KNaCoBr4 (P21/m) / ML-hybrid DFT (HSE06) / electronic part of the relative permittivity (εel) 2.88
KCsTe (P4/nmm, no. 129) / ML-HSE06+D3 / ΔEf -1.19 eV/atom
amorphous Si83Sc17 oxide / ML-hybrid DFT (HSE06) (remark: a learned potential made the glass) / estimated band gap Eg including band-tail states 5.84 eV
(10-13)-oriented ZnCaGe surface (P6₃/mmc, no. 194) / ML-DFT (r2SCAN) / surface energy σ 1.00 J/m2
K3Ge9Sb3Ag8 (R-3m) / ML-r2SCAN+rVV10 / ΔEf -0.04 eV/atom
InN(11-20) (P6₃mc)/Ag₃PO₄(100) (P-43n) heterojunction / ML-r2SCAN+rVV10 with HSE06 band edges / valence band step from Ag₃PO₄ to InN 0.41 eV
Sn₂OI₂·H₂O (P4₂, no. 77) / ML-r2SCAN+rVV10 / ΔEf -0.91 eV/atom
InGaAs₂(001) covered by TiSb / ML-DFT (r2SCAN) / interface energy 0.37 J/m2
junction between Ge and Si₀.₂₁₈₇₅Ge₀.₆₈₇₅Sn₀.₀₉₃₇₅ grown on In₀.₂₅Ga₀.₇₅As(001) / ML-HSE06 with spin–orbit coupling (remark: this method failed a lab check) / conduction band step from Ge to Si₀.₂₁₈₇₅Ge₀.₆₈₇₅Sn₀.₀₉₃₇₅ 0.11 eV
HfCaF₆ (Cmme, no. 67), sulfur at the fluorine position (S(F)) / ML-hybrid DFT (HSE06) (remark: further charges may be stable) / acceptor ionization energy (0/-) 5.06 eV
LiGeYO₄ (P6₃, no. 173) / ML-DFT (r2SCAN) / B0 104 GPa
Cd₃Au₄Si (I4/mmm, no. 139), Au/Cd site exchange, charge: 0 / ML-DFT (r2SCAN) / defect formation energy E_form of a closely spaced antisite pair 0.00 eV
(110)-oriented Mg₂LaSr surface (Fm-3m, no. 225) / ML-DFT (r2SCAN) / surface energy σ 0.67 J/m2
Nb₃N₅(001) (Cmcm) contacted by NiSb(10-10) (P6₃/mmc) / ML-r2SCAN+rVV10 with HSE06 band edges (remark: this method failed a lab check) / φBn 0.42 eV
non-crystalline Y-Si-O-N (cation ratio Y:Si = 66:34, N/(N+O) = 0.5) / ML-r2SCAN+rVV10 (remark: a learned potential made the glass) / energy of formation from the elements -2.57 eV/atom
CrSi₂ (P6₂22, no. 180), Cr/Si site exchange, charge: 0 / ML-DFT (r2SCAN) / defect formation energy E_form of a closely spaced antisite pair 4.82 eV
ZnSe(110) (F-43m) contacted by Ni₃S₂(01-12) (R32), lattice match 2 / ML-r2SCAN+rVV10 with HSE06 band edges (remark: this method failed a lab check) / φBn 1.05 eV
amorphous GaTaO₄–4H-SiC interface / ML-r2SCAN with hybrid band edges (remark: a learned potential made the glass; this method failed a lab check) / CBO (GaTaO₄ relative to 4H-SiC) 0.43 eV
Ti2In5 on InGaAs2(001) / ML-r2SCAN with HSE06 band edges (remark: this method failed a lab check) / φBn -0.12 eV
(10-17)-oriented Dy₂SeF₄ surface (R-3m, no. 166) / ML-DFT (r2SCAN) (remark: 4f levels left out) / IP 5.66 eV
InPd₆Zr (P4/mmm, no. 123) / ML-DFT (r2SCAN) / Drude plasma frequency 3.74 eV
AlFeMn₂C (P4/mmm, no. 123) / ML-DFT (r2SCAN) / ρ(300 K) 47 uOhm cm
EuB4O7 (Pmn21) / ML-DFT (r2SCAN) (remark: without LO-TO splitting) / highest optical phonon frequency at Γ 1305 cm-1
non-crystalline Ge–As–Sb (28 at.% Ge, 25 at.% As and 47 at.% Sb) / ML-r2SCAN with HSE06's shift (remark: a learned potential made the glass; this method failed a lab check) / estimated optical band gap (Tauc) 0.27 eV